ML estimates for real and hypothetical materials (not simulated directly):

| Formula | Space group | Case | Theory | Remark | Transition level above valence band (+1/0) [eV] |
|---|---|---|---|---|---|
| Ge1 S2 | No. 142 | arsenic incorporated on the germanium sublattice | ML-r²SCAN+rVV10 with HSE06 band edges | further charges may be stable | 1.74 |
| Cl2 I2 Ta1 | No. 71 | selenium incorporated on the chlorine sublattice | ML-HSE | further charges may be stable | 0.52 |
| B5 Na1 O9 Pb1 | No. 14 | nitrogen incorporated on the oxygen sublattice | ML-HSE | further charges may be stable | 0.97 |
| Ba3 Mo1 N4 | No. 31 | antisite barium on the molybdenum sublattice | ML-HSE | further charges may be stable | 1.16 |
| diopside-type CaMgGe₂O₆ | - | lanthanum incorporated on the calcium sublattice | ML-r²SCAN with HSE06 band edges | further charges may be stable | 4.86 |
| Sr6TeS5 | C2/m | La on Sr's site | ML-HSE | further charges may be stable | 2.97 |
| B1 Ca1 Ga1 O6 Te1 | No. 15 | bromine incorporated on the tellurium sublattice | ML-r²SCAN with HSE06 band edges | further charges may be stable | 1.88 |
| SrCd2As2 | P-3m1 | Se on As's site | ML-r²SCAN+rVV10 with HSE06 band edges | further charges may be stable | 0.96 |